Crystal	Space group	Case	Theory	Remark	Result
Lu3BN	#221	(210) surface plane	ML-DFT-r2SCAN	-	work function φ 3.1 eV
VBO4	#15	-	ML-r²SCAN+U	-	m_e* 5 m_0
WMo2S6	P-6m2	(11-20) surface	ML-DFT-r2SCAN	-	VBM depth below vacuum 5.2 eV
PdZn deposited on Ge (001)	-	-	ML-r²SCAN with HSE06 band edges	this method failed a lab check	Φ_Bn 0.6 eV
V4Li6Te3P3C3O31	#2	-	ML-HSE06, on the structure from r²SCAN+U	-	optical dielectric constant 3.4
AlP/InGaP (In fraction 0.4375) interface, coherently strained to (110)-oriented Si	-	-	ML-HSE06 with spin–orbit coupling	this method failed a lab check	valence band step from In0.4375Ga0.5625P to AlP -0.8 eV
Cr2ZnO4	#62	(100) surface plane, from the bulk band edges	ML-DFT-HSE06	-	VBM depth below vacuum 6.1 eV
N6Mn2Sr7	#2	-	ML-r²SCAN+U	-	m_e* 1.4 m_0
Fm-3m BaS(100) on Imm2 SrSi6N8(100)	-	-	ML-r²SCAN+rVV10 with HSE06 band edges	-	valence band step from SrSi6N8 to BaS 0.1 eV
amorphous SiO2/HfO2 with an oxide layer of 50% Li and 50% V	-	-	ML-DFT-r2SCAN	a learned potential made the glass; this method failed a lab check; the HfO2 is largely crystalline	threshold voltage shift ΔV_th -0.72 V
Bi3YPbSi3O13	#173	temperature: 300	ML-DFT-r2SCAN	-	isotopically pure average lattice thermal conductivity at 300 K (r2SCAN, BTE) 1.0 W m⁻¹ K⁻¹
amorphous Ti56Al44 oxide	-	-	ML-r²SCAN with HSE06's shift	a learned potential made the glass; this method failed a lab check	estimated E_g (Tauc) 4.2 eV
Co2Fe2AsP3O16	#164	-	ML-r²SCAN+U	-	formation energy -1.9 eV/atom
film of W2B (101) (I4/mcm) on KErTe2 (10-11) (R-3m)	-	-	ML-r²SCAN+rVV10	this method failed a lab check	work of separation W_sep 1.4 J/m^2
film of AlN (10-10) (P63mc) on NbRh3 (111) (Pm-3m)	-	-	ML-r²SCAN+rVV10	this method failed a lab check	work of separation W_sep 3.2 J/m^2
amorphous Lu0.9Ta0.1O1.37N0.15 on a GaN substrate	-	-	ML-r²SCAN with hybrid band edges	a learned potential made the glass; this method failed a lab check	electron injection barrier 1.4 eV